{"formula": "BaTl4C5", "sg": "C2/m, No. 12", "xc": "ML-hybrid DFT (HSE06)", "remark": "without LO-TO splitting", "maximum zone-center phonon frequency (no LO-TO splitting) [cm⁻¹]": 1736}
{"formula": "Rb2TeSe4", "sg": "P-1", "xc": "ML-DFT (r2SCAN)", "remark": "without LO-TO splitting", "maximum zone-center phonon frequency (no LO-TO splitting) [cm⁻¹]": 244}
{"formula": "AlZn3BN2O3", "sg": "P-1, No. 2", "xc": "ML-DFT (r2SCAN)", "remark": "without LO-TO splitting", "maximum zone-center phonon frequency (no LO-TO splitting) [cm⁻¹]": 1368}
{"formula": "NbSbO4", "sg": "Pc, No. 7", "xc": "ML-DFT (r2SCAN)", "remark": "without LO-TO splitting", "maximum zone-center phonon frequency (no LO-TO splitting) [cm⁻¹]": 887}
{"formula": "CsBaCaH3S", "sg": "P4/nmm, No. 129", "xc": "ML-r2SCAN+U", "remark": "without LO-TO splitting", "maximum zone-center phonon frequency (no LO-TO splitting) [cm⁻¹]": 974}
{"formula": "MgSnO3", "sg": "R32, No. 155", "xc": "ML-r2SCANh", "remark": "without LO-TO splitting", "maximum zone-center phonon frequency (no LO-TO splitting) [cm⁻¹]": 681}
{"formula": "Na3Mn4Zn2O10", "sg": "P4122", "xc": "ML-r2SCAN+U", "remark": "without LO-TO splitting", "maximum zone-center phonon frequency (no LO-TO splitting) [cm⁻¹]": 664}
{"formula": "La2Th4O11", "sg": "Cm", "xc": "ML-DFT (r2SCAN)", "remark": "without LO-TO splitting", "maximum zone-center phonon frequency (no LO-TO splitting) [cm⁻¹]": 566}
{"formula": "Sc6WO12", "sg": "R-3, No. 148", "xc": "ML-r2SCAN+rVV10", "remark": "without LO-TO splitting", "maximum zone-center phonon frequency (no LO-TO splitting) [cm⁻¹]": 834}
{"formula": "V5Ge3", "sg": "P63/mcm, No. 193", "xc": "ML-DFT (r2SCAN)", "remark": "without LO-TO splitting", "maximum zone-center phonon frequency (no LO-TO splitting) [cm⁻¹]": 353}
{"formula": "CeMgZr3N6", "sg": "R3m", "xc": "ML-DFT (r2SCAN)", "remark": "without LO-TO splitting", "maximum zone-center phonon frequency (no LO-TO splitting) [cm⁻¹]": 662}
{"formula": "K3B6O10Cl", "sg": "R3m, No. 160", "xc": "ML-DFT (r2SCAN)", "remark": "without LO-TO splitting", "maximum zone-center phonon frequency (no LO-TO splitting) [cm⁻¹]": 1436}
{"formula": "K2MgBr4", "sg": "I4/mmm, No. 139", "xc": "ML-r2SCAN+rVV10", "remark": "without LO-TO splitting", "maximum zone-center phonon frequency (no LO-TO splitting) [cm⁻¹]": 256}
{"formula": "Mn2TaO6", "sg": "P42nm", "xc": "ML-DFT (r2SCAN)", "remark": "without LO-TO splitting", "maximum zone-center phonon frequency (no LO-TO splitting) [cm⁻¹]": 800}
{"formula": "YTiTaO6", "sg": "Cm", "xc": "ML-r2SCANh", "remark": "without LO-TO splitting", "maximum zone-center phonon frequency (no LO-TO splitting) [cm⁻¹]": 843}
{"formula": "RaScCSe", "sg": "P4/nmm", "xc": "ML-DFT (r2SCAN)", "remark": "without LO-TO splitting", "maximum zone-center phonon frequency (no LO-TO splitting) [cm⁻¹]": 889}
{"formula": "CaAlInO4", "sg": "P1, No. 1", "xc": "ML-DFT (r2SCAN)", "remark": "without LO-TO splitting", "maximum zone-center phonon frequency (no LO-TO splitting) [cm⁻¹]": 790}
{"formula": "La3IrO6", "sg": "R-3, No. 148", "xc": "ML-DFT (r2SCAN)", "remark": "without LO-TO splitting", "maximum zone-center phonon frequency (no LO-TO splitting) [cm⁻¹]": 587}
{"formula": "Lu2AgSnAsH2S6", "sg": "Pmn21, No. 31", "xc": "ML-DFT (r2SCAN)", "remark": "without LO-TO splitting", "maximum zone-center phonon frequency (no LO-TO splitting) [cm⁻¹]": 2155}
{"formula": "NbMn6Ge6", "sg": "P6/mmm", "xc": "ML-DFT (r2SCAN)", "remark": "without LO-TO splitting", "maximum zone-center phonon frequency (no LO-TO splitting) [cm⁻¹]": 343}
{"formula": "Rb3TlCr2O8", "sg": "C2/m", "xc": "ML-DFT (r2SCAN)", "remark": "without LO-TO splitting", "maximum zone-center phonon frequency (no LO-TO splitting) [cm⁻¹]": 951}
{"formula": "Cs2TlSb", "sg": "Fm-3m, No. 225", "xc": "ML-DFT (r2SCAN)", "remark": "without LO-TO splitting", "maximum zone-center phonon frequency (no LO-TO splitting) [cm⁻¹]": 115}
{"formula": "As9Ge2O16(BO3)", "sg": "Cm", "xc": "ML-DFT (r2SCAN)", "remark": "without LO-TO splitting", "maximum zone-center phonon frequency (no LO-TO splitting) [cm⁻¹]": 1201}
{"formula": "Al2TeO6", "sg": "Pbcn, No. 60", "xc": "ML-r2SCANh", "remark": "without LO-TO splitting", "maximum zone-center phonon frequency (no LO-TO splitting) [cm⁻¹]": 870}
{"formula": "NiS2", "sg": "Pnnm, No. 58", "xc": "ML-DFT (r2SCAN)", "remark": "without LO-TO splitting", "maximum zone-center phonon frequency (no LO-TO splitting) [cm⁻¹]": 464}
{"formula": "KNdSe2", "sg": "R-3m, No. 166", "xc": "ML-r2SCAN+rVV10", "remark": "without LO-TO splitting", "maximum zone-center phonon frequency (no LO-TO splitting) [cm⁻¹]": 178}
{"formula": "Zn4OF6", "sg": "P42/nmc, No. 137", "xc": "ML-DFT (r2SCAN)", "remark": "without LO-TO splitting", "maximum zone-center phonon frequency (no LO-TO splitting) [cm⁻¹]": 579}
{"formula": "HgGa4As4Te", "sg": "P-1, No. 2", "xc": "ML-r2SCAN+rVV10", "remark": "without LO-TO splitting", "maximum zone-center phonon frequency (no LO-TO splitting) [cm⁻¹]": 271}
{"formula": "C2H7B7ClIP2", "sg": "P21/c", "xc": "ML-r2SCAN+rVV10", "remark": "without LO-TO splitting", "maximum zone-center phonon frequency (no LO-TO splitting) [cm⁻¹]": 2875}
{"formula": "Be6TeS5", "sg": "C2/m", "xc": "ML-DFT (r2SCAN)", "remark": "without LO-TO splitting", "maximum zone-center phonon frequency (no LO-TO splitting) [cm⁻¹]": 638}
{"formula": "layered antiperovskite Na4OI2", "xc": "ML-DFT (r2SCAN)", "remark": "without LO-TO splitting", "maximum zone-center phonon frequency (no LO-TO splitting) [cm⁻¹]": 366}
{"formula": "Sr3Cu2O4", "sg": "Pbcn, No. 60", "xc": "ML-DFT (r2SCAN)", "remark": "without LO-TO splitting", "maximum zone-center phonon frequency (no LO-TO splitting) [cm⁻¹]": 632}